Estimates, from a fitted model

# ML-estimated bandgap [eV]; ML-estimated bulk modulus [GPa]; ML-estimated volume per atom V₀ [Å³]; ML-estimated Debye temperature [K]
CdRb2Ge2S6 is 2.86, 21.9, 27.0, 200
PbInO₂I is 2.71, 45.3, 21.4, 180
Sc₂Cu₂Pb₃Se₂O₅ is 1.71, 76, 16.22, 250
LiZnP₀.₂Sb₀.₈S₄ is 2.49, 30.5, 22.6, 260
AlAg₁.₇₅As₁.₇₂₅P₄.₀₂₅Se₁₁ is 1.91, 28.5, 24.0, 180
Sr₂GaNb₀.₅Ta₀.₅O₆ is 3.90, 164, 12.30, 440
Pb₀.₁₃₈₆Fe₂.₆₃₂₄Mn₀.₂₀₃O₄ is 1.74, 178, 10.59, 510
Ba0.3Mg0.7Zn2N2 is 1.91, 125, 12.30, 500
Ga₂CuO₄ [P2₁/c, no. 14] is 2.74, 177, 10.30, 510
NaCdP is 1.07, 46.3, 21.6, 290
Ca₀.₉₅Ba₀.₀₅CN₂ is 4.81, 69, 14.73, 380
F2 is 6.13, 4.01, 15.15, 160
Sb₀.₂Fe₀.₈Te₂ is 0.20, 57, 24.4, 240
CuSb10S6O10 is 1.61, 33.3, 19.13, 240
RbNa₂Cd₆Sb₅ is 0.46, 28.5, 29.3, 150
CsCdDyAg₄Se₅ is 1.48, 39.5, 25.6, 170